Surrogate-model predictions

ML-predicted r2SCAN+rVV10 predicts that FePd (101)/Cu (111) has an interfacial work of separation of 3.3 J m⁻².
ML-predicted r2SCAN+rVV10 gives Pm-3m Na3OCl(100) on I-42d CuPN2(101) an interfacial work of separation of 1.8 J m⁻².
ML-predicted r2SCAN+rVV10 gives PrCd (100)/Rh2O3 (100) (remark: this method failed a lab check: work of separation) an interfacial work of separation of 4.6 J m⁻².
ML-predicted r2SCAN+rVV10 gives YSb (100)/SrS (100) (remark: this method failed a lab check: work of separation) an interfacial work of separation of 1.1 J m⁻².
ML-predicted r2SCAN+rVV10 gives ZrB2 (0001)/Fe (111) an interfacial work of separation of 4.5 J m⁻².
ML-predicted r2SCAN+rVV10 predicts that Imm2 Cu2SnTe3(101) on I4/mmm Gd2BiO2(001) has an interfacial work of separation of 1.6 J m⁻².
ML-predicted r2SCAN+rVV10 predicts that NaLuS2 (10-14)/SrMoO4 (001) has an interfacial work of separation of 0.9 J m⁻².
ML-predicted r2SCAN+rVV10 predicts that HfTe2 (0001)/InN (10-10) (remark: this method failed a lab check: work of separation) has an interfacial work of separation of 0.5 J m⁻².
ML-predicted r2SCAN+rVV10 predicts that Pm-3n V3Sb(100) on Pnma NdBO3(101) (remark: this method failed a lab check: work of separation) has an interfacial work of separation of 1.6 J m⁻².
ML-predicted r2SCAN+rVV10 predicts that Fm-3m Cu(111) on Pm-3n Nb3Au(110) has an interfacial work of separation of 3.7 J m⁻².
ML-predicted r2SCAN+rVV10 predicts that NdPt2 (110)/FeCo (110) has an interfacial work of separation of 3.3 J m⁻².
ML-predicted r2SCAN+rVV10 gives ZnAl2Se4 (100)/CaCN2 (01-12) an interfacial work of separation of 0.2 J m⁻².